Rough figures, taken from calculations and perturbed at random.

The entry for Y5Si3 in contact with Si (001), with As segregated at the interface (remark: this method failed its lab check) records the approximate r2SCAN with HSE06 band edges hole Schottky barrier as 0.9 eV.
For reference, the approximate r2SCAN charge-state transition level (+/0) referenced to the VBM for the Zr_Sc–Si_Sc pair in bixbyite scandium sesquioxide is about 4.0 eV.
What does approximate r2SCAN with HSE06 band edges give for the electron Schottky barrier of ZrZn in contact with GaN (10-10) (remark: this method failed its lab check)? about 0.3 eV.
Note on Li interstitial migration in zirconium(IV) oxide (P2_1/c, monoclinic, monoclinic, 1+ charge state): Em (3D, upper bound) with approximate r2SCAN is 2.37 eV.
When Mg in place of Al or In at the interface of In0.5Al0.5As on InP(001) (1.43×10¹⁴ per cm²) is treated with approximate r2SCAN, the energy of the In-site substitutional defect in the first atomic layer on the InP side, relative to the primary interface site is 0.07 eV.
Entry for the S_O–Li_Ga pair in beta-gallium sesquioxide (C2/m, monoclinic): approximate r2SCAN minimum energy found with respect to the nearest pair for charge -2 and defect–defect distance 4.29 Å = about 0.32 eV.
When B-vacancy-assisted migration of B-site Be in boron monoarsenide (F-43m, cubic, zinc-blende, 4- charge state) (remark: The guest and the vacancy have formal charges of one sign, so they may repel, and be kept together only by the definition; In r2SCAN a form with the empty site further from the guest, or the host further rearranged, lies up to 0.3 eV below the lowest compact form; The r2SCAN search in 216 sites also met a path whose top is at only about 3.1 eV) is treated with approximate r2SCAN, the energy of the highest saddle point for an impurity jump is 1.84 eV.
In the case of the Sn_Ga–P_N pair in wurtzite gallium mononitride, the binding energy Eb (positive if bound) for neutral pair from neutral constituents from approximate HSE06 is 0.05 eV.
Approximate r2SCAN (Ansatz, on VASP's structure, k points: 4) predicts the ΔE_seg (bulk reference) for Se for Si in plane 3 (site 2, with 1 Ge and 3 Si as neighbours) at a contact of amorphous Ti0.33(Si,Ge)0.67 on Si0.5Ge0.5, sample 4 to be about -1.15 eV.
Turning to Al replacing Ga or In at the interface of In0.5Ga0.5As grown on InP(001) (1.43×10¹⁴ per cm²), the approximate HSE06 impurity transfer energy from bulk InP to bulk In0.5Ga0.5As amounts to 0.06 eV.
Evaluating the interfacial work of separation for hexagonal VB2 (10-11)/tetragonal TiH2 (101) with approximate r2SCAN+rVV10 gives 2.70 J m⁻².
At the approximate r2SCAN level, the charge-state transition level (+/0) referenced to the VBM for the Ti_Si–Mg_Si pair in 4H-carborundum (P6_3mc, hexagonal) is -0.14 eV.
Approximate HSE06 | Sn in place of Al, Ga or In at the interface of In0.5Al0.5P on In0.5Ga0.5P(001) (1.55×10¹⁴ per cm²) | interfacial segregation energy relative to bulk In0.5Ga0.5P | about -0.02 eV
Checked the approximate HSE06 interfacial segregation energy relative to bulk Si0.5Ge0.5 for the Si0.5Ge0.5/Si(001) heterojunction with Se on an interfacial Ge or Si site (1.69×10¹⁴ per cm²) (remark: the alloy is an ordered stand-in) and got -0.1 eV.
If approximate r2SCAN is used for the V_Ga–S_O pair in β-gallium sesquioxide (C2/m, monoclinic) (remark: S_O–v_Ga can rearrange into a lower defect), the resulting metastable charge-state transition level (2+/+) referenced to the VBM is 1.40 eV.
If you need the 3D migration energy barrier Em for In interstitial migration in scandium sesquioxide (Ia-3, cubic, bixbyite, 3+ charge state), approximate r2SCAN gives 1.70 eV.
Note on R-3c InF3(01-12) on Pca21 ZrO2(210): conduction band discontinuity ΔEc (positive if higher in InF3) with approximate r2SCAN+rVV10 with HSE06 band edges is about -1.7 eV.
[approximate r2SCAN+rVV10 with HSE06 band edges] The hole Schottky barrier for tetragonal Zr9S2 (101)/tetragonal BaTiO3 (210) (remark: this method failed a lab check: a barrier's change between two metals on one substrate) is about 2.76 eV.
